Properties predicted by machine learning for real and hypothetical materials (not simulated directly):

| formula | symmetry | case | theory | remark | result |
|---|---|---|---|---|---|
| LiBa3SiSe4I3 | P63 | substitutional magnesium impurity at the selenium site (Mg(Se)) | an ML model of the study of a defect (r2SCAN, against HSE06's band edges) | further charges may be stable | defect's formation energy in mid-gap, under the growth that favours it 2.94 eV |
| titanite-type CaAlSiO4F | - | aluminum monovacancy (V(Al)), in the growth environment that most promotes this defect | ML-r2SCAN with HSE06 band edges | further charges may be stable | formation energy with Fermi level in mid gap 2.23 eV |
| Ra2SiO4 | C2/c | substitutional rubidium impurity at the radium site (Rb(Ra)) | an ML model of the study of a defect (r2SCAN, against HSE06's band edges) | further charges may be stable | defect's formation energy in mid-gap, under the growth that favours it -0.74 eV |
| MgTi2O5 | Cc | Mg vacancy, in the growth that favours it most | ML-r2SCAN with HSE06 band edges | further charges may be stable | formation energy with Fermi level in mid gap 2.01 eV |
| ordered MoSe1.5S0.5 | P3m1 | substitutional rhenium impurity at the molybdenum site (Re(Mo)), in the growth environment that most promotes this defect | ML-r2SCAN+rVV10 with HSE06 band edges | further charges may be stable | formation energy with Fermi level in mid gap 0.49 eV |
| AuHg2InS4 | Pmn21 | mercury on the indium site (Hg(In)), in the growth environment that most promotes this defect | ML-r2SCAN with HSE06 band edges | further charges may be stable | formation energy with Fermi level in mid gap 0.56 eV |
| La3BiO6 | R-3 | interstitial Na | an ML model of the study of a defect (r2SCAN, against HSE06's band edges) | further charges may be stable | defect's formation energy in mid-gap, under the growth that favours it 1.81 eV |
| Sr6TiO8 | Fm-3m | interstitial hydrogen atom (H(i)), in the growth environment that most promotes this defect | ML-r2SCAN with HSE06 band edges | further charges may be stable | formation energy with Fermi level in mid gap -0.02 eV |